Machine-learning estimates, not calculations

Task: estimate the surrogate r²SCAN+rVV10 result for a Hf5Te4 (110) (I4/m)/PrOI (001) (P4/nmm) junction (remark: this method failed a lab check: work of separation).
Answer: separation work 0.26 J/m²